Machine-learning estimates, not calculations

compound & method & work of separation (WoS) [J m-2] \\
\hline
PtSn$_2$ (110) on top of IrO$_2$ (100) & ML-estimated r2SCAN+rVV10 & 1.95 \\
P42/mnm IrO2(100) on I4/mmm HfH2(101) & ML-estimated r2SCAN+rVV10 & 4.65 \\